Machine-learning estimates, not calculations

Q: What does ML-HSE06 give for N interstitial migration in SiC [P6$_3$mc] (4H, charge state +3)?
A: The migration barrier is 1.89 eV.

Task: estimate the ML-estimated r2SCAN result for Hf interstitial migration in cadmium telluride (CdTe) [F$\bar{4}$3m] (zinc-blende, charge state +4).
Answer: migration barrier 1.43 eV

Q: What does ML-estimated r2SCAN give for Ag interstitial migration in aluminum nitride (AlN) [P6$_3$mc] (wurtzite, charge state +2)?
A: The migration barrier is 1.03 eV.

Q: What does ML-r2SCAN give for V$_{Hf}$-mediated As$_{Hf}$ diffusion in hafnium oxide (HfO$_2$) [Pca2$_1$] (polar orthorhombic, charge state -3)?
A: The migration barrier is 3 eV.

Q: What does surrogate r2SCAN give for W migration by the interstitial mechanism in ZrO2 [P21/c] (monoclinic, charge +3)?
A: The migration barrier is 2.73 eV.

Q: What does estimated r2SCAN give for Ca interstitial migration in molybdenum sulfide (MoS$_2$) [P6$_3$/mmc] (bulk 2H, charge state +2)?
A: The migration barrier is 1.35 eV.

Task: estimate the ML-r2SCAN result for V$_{O}$-mediated Te$_{O}$ diffusion in titanium oxide (TiO$_2$) [I4$_1$/amd] (anatase, charge state +2).
Answer: migration barrier 2.39 eV